MgBaLiSiN<sub>3</sub> (C2/m), substitutional lanthanum impurity at the barium site by ML-HSE06 hybrid DFT (remark: further charges may be stable) → (0/+) thermodynamic transition level above the valence band edge 3.1 eV
AlCdIO<sub>6</sub> (P-31c), iodine self-interstitial by ML-HSE06 hybrid DFT (remark: further charges may be stable) → (0/+) thermodynamic transition level above the valence band edge 3.0 eV
calcium niobium oxide Ca<sub>4</sub>Nb<sub>2</sub>O<sub>9</sub> (P2<sub>1</sub>/c), hydrogen interstitial by ML-DD-RSH-CAM (remark: further charges may be stable) → (0/+) thermodynamic transition level above the valence band edge 5.2 eV
SrGeTeO<sub>6</sub> (P312), missing oxygen atom by ML-HSE06 hybrid DFT (remark: further charges may be stable) → (0/+) thermodynamic transition level above the valence band edge 2.4 eV